| Formula | Space group | System | Functional | Result |
|---|---|---|---|---|
| Ni6ZnAl | Fm-3m, cubic | (110) facet | an ML model of the study of adsorption in HSE06 (starting from r²SCAN's structures) | HSE06-calculated sulfur adsorption energy ΔE_S -2.26 eV |
| RuCr2 | Fd-3m, cubic | (311) facet | ML-RPBE | E_ads(C) from RPBE 0.61 eV |
| CaYMn2Bi3Rh2 | R3m, rhombohedral | (0001) facet | ML-r2SCAN | H adsorption energy (r2SCAN) -0.49 eV |
| ZnGa2(SeO4)4 | P-1, triclinic | (001) facet | ML-r2SCAN | CO adsorption energy (r2SCAN) -0.51 eV |
| Ti2NbV2NiMo | C2, monoclinic | (201) facet | ML-RPBE | *CO adsorption energy ΔE from RPBE -2.64 eV |
| CuRh2Sn2 | P4/mbm, tetragonal | (212) facet | an ML model of the study of adsorption in HSE06 (starting from r²SCAN+rVV10's structures) | E_ads of CO (HSE06) -1.83 eV |
| magnesium chromate | Cmcm, orthorhombic | (010) facet | ML-r2SCAN | CO adsorption energy (r2SCAN) -0.43 eV |
| TlIn3Ir4 | P4/mmm, tetragonal | (112) facet | ML-r2SCAN | H adsorption energy (r2SCAN) -0.88 eV |
| CaAgScSe3 | Cmcm, orthorhombic | (010) facet | an ML model of the study of adsorption in HSE06+D4 (starting from r²SCAN's structures) | energy of adsorption of CO from the D4-corrected HSE06 hybrid functional -0.48 eV |
| Zr3Ir2Au3 | P-62m, hexagonal | (11-21) facet | ML-RPBE | *OH adsorption energy ΔE from RPBE -1.51 eV |
| Co3Pd5 | P2/m, monoclinic | (001) facet | ML-RPBE | E_ads(H) from RPBE -0.20 eV |
| Ba2C | Pnma, orthorhombic | (301) facet | an ML model of the study of adsorption in HSE06 (starting from r²SCAN's structures) | HSE06-calculated hydrogen adsorption energy ΔE_H -0.72 eV |
| VCr2Si6 | C222, orthorhombic | (011) facet | an ML model of the study of adsorption in HSE06 (starting from r²SCAN's structures) | E_ads of COOH (HSE06) -1.43 eV |
| Nb2N | P-31m | (2-1-12) surface | ML-BEEF-vdW, on RPBE's structures | adsorption energy ΔE_ads of OH calculated with the BEEF-vdW functional -2.00 eV |
| Pr2BC2 | C2/m, monoclinic | (101) facet | ML-r2SCAN | N adsorption energy (r2SCAN) -1.38 eV |
| CsRbSmYS4 | Pmma, orthorhombic | (601) facet | an ML model of the study of adsorption in HSE06+D4 (starting from r²SCAN's structures) | energy of adsorption of OH from the D4-corrected HSE06 hybrid functional 0.66 eV |
| Mn3Zr9O4 | R32, rhombohedral | (11-26) facet | ML-RPBE | E_ads(H) from RPBE -1.03 eV |
| Al3Cu | Pmmn | (001) surface | ML-r2SCAN | H adsorption energy (r2SCAN) -0.14 eV |
| ZrRhZn4 | F-43m, cubic | (211) facet | ML-RPBE | E_ads(S) from RPBE -2.13 eV |
| In3Ni4Ge2Se9 | Pm, monoclinic | (001) facet | ML-RPBE | E_ads(O) from RPBE 1.42 eV |
| Si3Al | Pm-3m | (111) surface | an ML model of the study of adsorption in HSE06 (starting from r²SCAN's structures) | E_ads of NH3 (HSE06) -0.81 eV |
| CrTi2Te4 | C2/m, monoclinic | (001) facet | ML-RPBE | E_ads(N) from RPBE 0.41 eV |
| Zn3Ga5Fe2Co10 | P21/m | (10-2) surface | ML-RPBE | E_ads(N) from RPBE -0.46 eV |
| Na2UTiO6 | R3, rhombohedral | (10-17) facet | ML-r2SCAN | O adsorption energy (r2SCAN) 2.65 eV |
| Ti28Hf12Si2N21 | P-1, triclinic | (221) facet | an ML model of the study of adsorption in HSE06 (starting from r²SCAN's structures) | HSE06-calculated chlorine adsorption energy ΔE_Cl -2.97 eV |
| Ho4InGa4Ir3 | Pnma, orthorhombic | (101) facet | an ML model of the study of adsorption in HSE06+D4 (starting from r²SCAN+rVV10's structures) | energy of adsorption of CO from the D4-corrected HSE06 hybrid functional -2.34 eV |
| HfIn4Se7 | R-3m, rhombohedral | (0001) facet | ML-RPBE | E_ads(N) from RPBE 1.98 eV |
| Ti3Pt4Sn | I4/mmm, tetragonal | (114) facet | ML-RPBE | E_ads(H) from RPBE -0.39 eV |
| Y4Ta2AlNi2C6 | Pm, monoclinic | (112) facet | ML-r2SCAN | F adsorption energy (r2SCAN) -2.86 eV |
| YMnZn6FeGe | C2/m | (11-2) surface | ML-RPBE | *OH adsorption energy ΔE from RPBE -0.85 eV |
| MgAl4As4S | R3m | (11-20) surface | ML-r2SCAN | H adsorption energy (r2SCAN) 0.70 eV |
| TaIr | Pmma | (100) surface | ML-RPBE | E_ads(N) from RPBE -1.37 eV |